Machine-learning estimates, not calculations

SiC [F-43m], Sc migration by the interstitial mechanism, 3C, charge +1 by ML-estimated HSE06 => migration energy 2.14 eV
diamond, interstitial Al atoms carrying total charge 0 by surrogate HSE06 => migration energy 1.42 eV
hexagonal La2O3, -5 state of Cu on La moving with a neighbouring V_La by ML-estimated r2SCAN => migration barrier 1.29 eV
Y2O3, substitutional Nb on the Y sublattice diffusing with a Y vacancy carrying total charge -2, bixbyite by estimated r2SCAN => long-range migration barrier 3.23 eV
ZnSe [F-43m], Pd migration by the interstitial mechanism, zinc-blende, charge +2 by estimated HSE06 => hopping barrier for long-range diffusion 0.61 eV
ZrO2 [P42/nmc], Mo migration by the interstitial mechanism, tetragonal, charge +1 by ML-HSE06 => energy barrier for diffusion (excluding formation) 2.12 eV
TiSi2 [Fddd], vacancy-mediated Ru diffusion, C54, on Si's site, paired with a vacancy of Si by ML-r2SCAN => energy barrier for diffusion (excluding formation) 1.68 eV